ML estimates for known or invented materials

formula  theory  remark  Schottky barrier to the conduction band [eV]
NbP(001) (I41md)/AgTaF6(102) (P42/mcm) stack  ML-r²SCAN+rVV10 with HSE06 band edges  this method failed a lab check  1.98
PrHg(110) (Pm-3m)/Ba3MgNb2O9(0001) (P-3m1) stack  ML-r²SCAN+rVV10 with HSE06 band edges  this method failed a lab check; 4f levels left out  0.16
FePd(001) (P4/mmm)/ZnSiN2(010) (Pna21) stack  ML-r²SCAN+rVV10 with HSE06 band edges  this method failed a lab check  2.21
Ni2Si(100) (Pnma)/Ca2V2O7(001) (P-1) stack  ML-r²SCAN+rVV10 with HSE06 band edges  this method failed a lab check  0.66
Ag(111) (Fm-3m)/SrTiO3(100) (Pm-3m) stack  ML-r²SCAN+rVV10 with HSE06 band edges  this method failed a lab check  0.24
FeAl6(001) (Cmcm)/ZnO(10-10) (P63mc) stack  ML-r²SCAN+rVV10 with HSE06 band edges  this method failed a lab check  -0.22
Co2FeAl(111) (Fm-3m)/PbZrO3(011) (Pbam) stack  ML-r²SCAN+rVV10 with HSE06 band edges  this method failed a lab check  1.19
YB12(110) (Fm-3m)/Ge2Sb2Te5(0001) (P-3m1) stack  ML-r²SCAN+rVV10 with HSE06 band edges  this method failed a lab check  0.12
Pt(111) (Fm-3m)/AgCd2GaS4(100) (Pmn21) stack  ML-r²SCAN+rVV10 with HSE06 band edges  this method failed a lab check  0.75
Fm-3m ThGe(100) on C2/c Ta2O5(100)  ML-r²SCAN+rVV10 with HSE06 band edges  this method failed a lab check  0.44
Pd5B2(100) (C2/c)/SnO2(110) (P42/mnm) stack  ML-r²SCAN+rVV10 with HSE06 band edges  this method failed a lab check  -0.21
IrO2(110) (P42/mnm)/MnTe(10-10) (P63/mmc) stack, fit 3  ML-r²SCAN+rVV10 with HSE06 band edges  this method failed a lab check  1.02
Zr3Te(110) (I-4)/Ba3Nb2O8(0001) (R-3m) stack  ML-r²SCAN+rVV10 with HSE06 band edges  this method failed a lab check  0.80
Ti3InN(111) (Pm-3m)/NdAlO3(10-11) (R-3c) stack  ML-r²SCAN+rVV10 with HSE06 band edges  this method failed a lab check; 4f levels left out  1.48
Al(100) (Fm-3m)/Sr3SiO5(110) (P4/ncc) stack  ML-r²SCAN+rVV10 with HSE06 band edges  this method failed a lab check  2.66
Nb2Se(001) (C2/m)/LaOF(001) (P4/nmm) stack  ML-r²SCAN+rVV10 with HSE06 band edges  this method failed a lab check  2.83